lithium(100) (Im-3m) grown on InGaP2(001) (P-4m2) [zincblende (100)] by ML-r2SCAN+rVV10 -> shortest nearest-neighbor distance across the interface 2.36 angstrom
B2NiO6V (space group #2) by ML-r2SCAN+U -> elastic stiffness constant C11 385 GPa
LaAg5 (space group F-43m) by ML-DFT-r2SCAN -> total density of states (TDOS) at EF 0.532 per eV per atom
zirconium copper germanide (Zr2CuGe) (space group #38) by ML-DFT-r2SCAN -> reflectance (λ = 633 nm) 47.0 %
MgZrPt2Al2 (space group P-3m1) by ML-DFT-r2SCAN -> elastic stiffness constant C33 156 GPa
intermetallic Mg2Zn5 (space group #42) by ML-DFT-r2SCAN -> reflectance (λ = 650 nm) 81.2 %
beryllium gallium telluride (Be3Ga2Te6) (space group #2) by ML-r2SCAN+rVV10 -> characteristic Debye temperature Θ 247 K
strontium yttrium scandium oxide (SrY2Sc2O7) (space group #139) by ML-DFT-r2SCAN -> elastic stiffness constant C44 68.5 GPa
intermetallic LaZr3Zn2 (space group #123) by ML-DFT-r2SCAN -> Im ε_inter at ħω = 5 eV 6.39
NaO12S3YZn (space group #2) by ML-r2SCAN shifted to the HSE06 gap -> Δn at 589 nm 0.0183
calcium cobalt molybdenum oxide (Ca2CoMoO6) (space group #146) by ML-r2SCAN+U shifted to the HSE06 gap -> refractive index n in the crystallographic c direction at λ = 589 nm 2.41
ordered Ba0.5Ca1.5Au (space group #12) by ML-DFT-r2SCAN -> Im ε_inter at ħω = 0.75 eV 46.5
PdPt2Sb2Zr2 (space group #51) by ML-DFT-r2SCAN -> average interband dielectric loss factor ε″ over the 800–2500 nm band 27.9
zinc nickel sulfide (ZnNi3S4) (space group #223) by ML-r2SCAN+rVV10 -> unscreened intraband plasma energy 1.70 eV
intermetallic LaTi2Al2 (space group #129) by ML-DFT-r2SCAN -> Im ε_inter at ħω = 0.5 eV 47
BaB5O7Cl3 (space group Cmc21) by ML-DFT-r2SCAN -> vibrational contribution to the free energy at 50 K 107.1 meV atom⁻¹